Predictions of a model fitted to DFT for known or invented materials (not simulated directly)

We ran ML-r2SCAN+rVV10 on amorphous Ge-Ti-Si-O (cation ratio Ge:Ti:Si = 68:19:13) (remark: a learned potential made the glass) and found that its Young modulus is 49.0 GPa.
When the (010) surface of Sr2LaIr in Amm2 is calculated with ML-GGA-PBEsol, the workfunction is 2.54 eV.